Estimates, from a fitted model

Columns: ML-estimated Debye temperature [kelvin]; ML-estimated highest phonon frequency [cm-1]; ML-estimated shear modulus [GPa]
Ba1 Bi2 Cd2 150 117 17.3
O2 S3 Y3 360 512 42.9
C5 Pd3 Si2 400 1118 64
Co3 Cr2 Ge3 O12 (#230) 570 818 81
LuNiBN 450 1004 100
C1 Ni2 450 740 72
Rh2 S1 Zr4 220 349 44.9
H3 O6 P1 Zn2 (#12) 410 3046 26.9
CeB2Ni2Ga 430 686 79
B1 Ca1 Fe1 380 582 39.6
Tl6CdSe4 120 160 10.7
SmGe3Pt 270 247 46.1
Ni6Mo6N 480 464 120
Fe1 O6 Rh1 Sr3 390 630 59
PtAs11H12Si 220 1860 11.0
Sn1.8Bi0.2Pd (I4/mcm) 200 179 29.2
HoSi2Zn2 370 380 48.2
Zr$_5$Ge$_{2.77}$Ru$_{0.23}$ 350 281 76
CaNi3Sb 270 274 43.8
Mn$_{1.01}$Nb$_{1.99}$ 370 297 63
Nb1.2Ir1.8 350 227 146
CuPdBi3 140 167 16.7
C$_{0.95}$As$_{0.05}$ 940 1568 110
Pb$_{0.2}$Sn$_{0.8}$S$_{0.8}$Te$_{0.2}$ 200 229 18.9
Tb2Mn3Ni9As7 310 302 56
Pt0.4Au0.6 200 164 45.2
Ho$_{4.3}$RhMg$_{0.7}$ (#216) 190 211 24.1
PrSb0.25As0.75Te 240 209 36.2
Cd1 Lu1 Pd1 210 183 33.8
Al1 Cu4 Y1 350 318 51
Pb$_{0.1}$Sn$_{0.9}$Se$_{0.2}$Te$_{0.8}$ 190 81.7 21.4
La$_{0.92}$Sm$_{0.08}$Ni$_2$As$_2$ 310 241 52